# Output of a DFT surrogate for materials that may not exist (not first-principles results)

Ti8C4O3 in C2/m by ML-DFT (r2SCAN) → energy of formation -1.73 eV/atom
Be$_{2}$AsI in Pbam by ML-r2SCAN+rVV10 → mean lattice thermal conductivity with one isotope of each element at 300 K by the Boltzmann equation in r2SCAN 6.8 W/(m K)
HfSeS in R3 by ML-r2SCAN+rVV10 → estimated band gap 1.26 eV
Pnma LaInO3(001) on Pnma YF3(010) by ML-r2SCAN+rVV10 (remark: this method failed a lab check) → work of separation 1.24 J/m²
MgAl$_{2}$O$_{4}$(001) surface in P$\bar{1}$ by an ML model of the study of adsorption in HSE06 (starting from r2SCAN's structures) → adsorption energy of H by HSE06 2.12 eV
Al$_{4}$GeO$_{8}$ in C2/m, Al/Ge site exchange, charge: 0 by ML-DFT (r2SCAN) → energy to exchange two nearby atoms 0.36 eV
junction between β-(Al$_{0.625}$Ga$_{0.375}$)$_{2}$O$_{3}$ and β-(In$_{0.125}$Ga$_{0.875}$)$_{2}$O$_{3}$, strained to β-Al$_{1.25}$In$_{0.25}$Ga$_{0.5}$O$_{3}$ (001) by an ML model of a dielectric-dependent hybrid + SOC (remark: this method failed a lab check) → electron barrier from the first layer into the second -1.35 eV
HgCd$_{2}$Te$_{3}$ in Cc, tellurium-on-cadmium antisite (TeCd), growth conditions giving the lowest defect formation energy by ML-r2SCAN+rVV10 with HSE06 band edges (remark: further charges may be stable) → formation energy with Fermi level in mid gap 1.47 eV
NiC2As in Pmm2 by ML-r2SCAN+rVV10 → bulk modulus 150 GPa
HP2O3 in P1, (011) surface by an ML model of the study of adsorption in HSE06 (starting from r2SCAN+rVV10's structures) → adsorption energy of CO by HSE06 -0.19 eV
ordered Cd$_{0.125}$Mg$_{0.875}$Se in F$\bar{4}$3m, neutral vacancy on the selenium sublattice (VSe), Se-rich limit by ML-DFT (r2SCAN) → defect formation energy 3.75 eV
In$_{2}$Mo$_{2}$O$_{7}$(111) surface in Fd$\bar{3}$m by ML-DFT (r2SCAN) → adsorption energy of H by r2SCAN -0.84 eV
TaAl$_{3}$ deposited on Si(100), with segregated Ga by ML-DFT (r2SCAN) → interface energy 1.21 J/m²
La$_{3}$ScGeMo$_{2}$Pd$_{3}$ in Cmcm, vacancy-mediated lanthanum self-diffusion, path: the easiest by ML-r2SCAN on a learned potential's paths → migration barrier 0.96 eV
TaTiBN in R3m, (10-14) surface by ML-DFT (r2SCAN) → adsorption energy of H by r2SCAN -0.47 eV
Ge$_{3}$TiO$_{8}$ in P$\bar{1}$, titanium-on-germanium antisite (TiGe) by ML-hybrid DFT (HSE06) (remark: further charges may be stable) → transition level above valence band (0/-1) 3.57 eV
monoclinic Bi$_{2}$Se$_{3}$O$_{10}$(110) covered by delafossite PtCoO$_{2}$(01$\bar{1}$2) by ML-r2SCAN+rVV10 with HSE06 band edges (remark: this method failed a lab check) → electron barrier 1.61 eV
junction between MgS$_{0.25}$Se$_{0.625}$Te$_{0.125}$ and InAlAs (In content 81.25%), strained to InP (001) by ML-HSE06 + SOC (remark: this method failed a lab check) → hole barrier from the first layer into the second -1.39 eV
Ba$_{2}$Y(SiO$_{3}$)$_{2}$F$_{3}$ in Pbcn, vacancy on the oxygen sublattice (VO) by ML-hybrid DFT (HSE06) (remark: further charges may be stable) → transition level above valence band (+1/0) 3.35 eV
Be$_{12}$FeCoNi$_{2}$ in P$\bar{6}$m2 by ML-DFT (r2SCAN) → plasma frequency 3.62 eV
YF$_{3}$(111) covered by Li(110) by ML-r2SCAN+rVV10 (remark: this method failed a lab check) → work of separation 0.80 J/m²
Dy$_{2}$Rh$_{3}$Si$_{5}$(010) surface in C2/c by an ML model of the study of adsorption in HSE06+D4 (starting from r2SCAN+rVV10's structures) → adsorption energy of S by HSE06+D4 -2.11 eV
PtSi2S5 in Pm by ML-r2SCAN+rVV10 → energy of formation -0.66 eV/atom
Ag in Fm-3m, dilute Mn solute by ML-DFT (r2SCAN) → heat of solution from its element 0.21 eV
VO(AsO4) in P4/n, at 300 K by ML-DFT (r2SCAN) → isotopically pure lattice thermal conductivity 8.2 W/(m K)
Ca$_{2}$Pt$_{2}$Pb in C2/c by ML-DFT (r2SCAN) → shear modulus 27.6 GPa
InP$_{3}$ deposited on AlN(0001) by ML-DFT (r2SCAN) → interface energy 1.98 J/m²
NiB$_{12}$C$_{2}$(010) surface in P2$_{1}$ by ML-DFT (r2SCAN) → surface energy 2.69 J/m2
PdZrTe$_{2}$(011) surface in P2$_{1}$/c by ML-BEEF-vdW, on RPBE's structures → adsorption energy of OH by BEEF-vdW -0.39 eV
AgCuAl$_{2}$S$_{4}$ in I$\bar{4}$2m, strontium-on-silver substitution (SrAg) by ML-hybrid DFT (HSE06) (remark: further charges may be stable) → transition level above valence band (+1/0) 2.48 eV
BaCaPm$_{6}$In$_{4}$As$_{8}$ in Amm2 by ML-DFT (r2SCAN) → bulk modulus 62 GPa
Ca(OH)$_{2}$ in C2/c by ML-DFT (r2SCAN) → hole mass 2.62 m_e